Machine-learning estimates, not calculations

formula & method & remark & W$_{sep}$ [J/m^2] \\
\hline
rhombohedral B$_{13}$C$_{2}$(01$\bar{1}$2)/hexagonal ruthenium(10$\bar{1}$0) interface & ML-r2SCAN+rVV10 & - & 4.54 \\
orthorhombic Pd$_{2}$B(010)/cubic lithium telluride (111) interface & ML-r2SCAN+rVV10 & this method failed a lab check: work of separation & 1.11 \\
body-centered cubic niobium(110)/orthorhombic Nb$_{2}$B$_{3}$(010) interface & ML-r2SCAN+rVV10 & - & 4.12 \\
P212121 BeO2H2(001) on R-3m RbSmSe2(10-14) & ML-r2SCAN+rVV10 & - & 0.71 \\
C2/m TaSb2(20-1) on R3m NiS(10-11) & ML-r2SCAN+rVV10 & - & 1.24 \\
tetragonal tin dioxide (110)/rhombohedral magnesium titanate (01$\bar{1}$2) interface & ML-r2SCAN+rVV10 & - & 1.14 \\
L12 ThRh$_{3}$(100)/L12 ScRh$_{3}$(111) interface & ML-r2SCAN+rVV10 & - & 4.24 \\
tetragonal titanium diantimonide (112)/D019 trititanium aluminide (10$\bar{1}$0) interface & ML-r2SCAN+rVV10 & - & 3.24 \\
tetragonal copper zinc germanium sulfide (110)/monoclinic strontium metaniobate (010) interface & ML-r2SCAN+rVV10 & - & 0.42 \\
Pm-3m AuZn(110) on R-3m TlBiTe2(0001) & ML-r2SCAN+rVV10 & this method failed a lab check: work of separation & 0.65 \\
niobium monoxide (110)/silver(111) interface & ML-r2SCAN+rVV10 & this method has passed no lab check, and failed one on pairs that react & 2.11 \\
monoclinic tantalum diantimonide (10$\bar{1}$)/B2 NdZn(100) interface & ML-r2SCAN+rVV10 & - & 2.26 \\
Fd-3m HfMo2(100) on P2/c GdTaO4(001) & ML-r2SCAN+rVV10 & this method failed a lab check: work of separation & 2.5 \\
Pbcn FeAl3Si2(001) on Pnnm OsP2(101) & ML-r2SCAN+rVV10 & this method failed a lab check: work of separation & 3.13 \\
Im-3m Na(111) on Pm-3m NdZn(111) & ML-r2SCAN+rVV10 & - & 1.05 \\
Cu3Au-type NbIr$_{3}$(100)/cubic thallium bromide (100) interface & ML-r2SCAN+rVV10 & this method failed a lab check: work of separation & 1.03 \\